Mg3Nb3Fe3CoO13 in Fmmm / ML-r2SCAN+U / bandgap pressure coefficient αP -15 meV/GPa
RbMoGeAs2 in P-1 / ML-r2SCAN+rVV10 / bandgap pressure coefficient αP 1 meV/GPa
CoTiO3 in Pnma / ML-r2SCAN+U / bandgap pressure coefficient αP -5 meV/GPa
ZrAg2F6 in P-1 / ML-r2SCAN+U / bandgap pressure coefficient αP -14 meV/GPa
Ba3Sr3P2O10 in P4/ncc / ML-r2SCAN+U / bandgap pressure coefficient αP 11 meV/GPa
Sr2Mg2P3 in C2 / ML-r2SCAN+rVV10 / bandgap pressure coefficient αP -15 meV/GPa
pyrochlore Yb2Ge2O7 / ML-r²SCAN / bandgap pressure coefficient αP 5 meV/GPa
K2TeBr6 in Fm-3m / ML-r2SCAN+rVV10 / bandgap pressure coefficient αP -120 meV/GPa
ScAl3(BO3)4 in R32 / ML-r²SCAN / bandgap pressure coefficient αP 20 meV/GPa
Bi2V4O13 in P21/c / ML-r2SCAN+U / bandgap pressure coefficient αP -37 meV/GPa
Mg2Sc3Be4Ge3P13 in P2_1/c / ML-r²SCAN / bandgap pressure coefficient αP -11 meV/GPa
SrCrFe3Bi5O15 in P-1 / ML-r2SCAN+U / bandgap pressure coefficient αP -10 meV/GPa
Mg3ZrV2Cr9Te8S16 in P-1 / ML-r²SCAN / bandgap pressure coefficient αP -4 meV/GPa
CaYAuS2Se in Pnma / ML-r2SCAN+rVV10 / bandgap pressure coefficient αP -2 meV/GPa
C4H3AgZn2N2 in P-4 / ML-r2SCAN+rVV10 / bandgap pressure coefficient αP -125 meV/GPa
La2S6O21 in P-1 / ML-r²SCAN / bandgap pressure coefficient αP 89 meV/GPa
Ti2Pt2InSb in I-42d / ML-r²SCAN / bandgap pressure coefficient αP 6 meV/GPa
Rb3OBr in P6_3/mmc / ML-r2SCAN+rVV10 / bandgap pressure coefficient αP 81 meV/GPa
CsRhGeSe2S2 in P3m1 / ML-r²SCAN / bandgap pressure coefficient αP 5 meV/GPa
CsVFeO6 in P4/nbm / ML-r²SCAN / bandgap pressure coefficient αP 4 meV/GPa
Fe4Co7Si4O19 in C2 / ML-r2SCAN+U / bandgap pressure coefficient αP -13 meV/GPa
Ca2AsNb2O8 in P-1 / ML-r2SCAN+U / bandgap pressure coefficient αP -19 meV/GPa
YAl7Co8O24 in Cc / ML-r2SCAN+U / bandgap pressure coefficient αP 6 meV/GPa
K3V3Cr6AgS14 in Ima2 / ML-r²SCAN / bandgap pressure coefficient αP -10 meV/GPa